Learned estimates of DFT results for possibly hypothetical materials (not first-principles results)

Zn3TeSe2 (space group Cc), Ga-on-Se substitution (Ga(Se)), at the allowed chemical potentials that minimize its formation energy
functional: ML-r2SCAN+rVV10 with HSE06 band edges
remark: further charges may be stable
E_form (E_F at midgap): 2.27 eV

Ag2CdSnSe2S2 (space group C2), Cu-on-Sn substitution (Cu(Sn))
functional: an ML model of the study of a defect (r2SCAN+rVV10, against HSE06's band edges)
remark: further charges may be stable
defect formation energy for a midgap Fermi level, minimized over the allowed atomic chemical potentials: 1.76 eV

MgBe2V2O8 (space group P-3), O monovacancy (v(O)), at the allowed chemical potentials that minimize its formation energy
functional: ML-r2SCAN with HSE06 band edges
remark: further charges may be stable
E_form (E_F at midgap): 1.97 eV

Sn3O4 (space group P21/c), Cl-on-O substitution (Cl(O)), at the allowed chemical potentials that minimize its formation energy
functional: ML-r2SCAN+rVV10 with HSE06 band edges
remark: further charges may be stable
E_form (E_F at midgap): 1.22 eV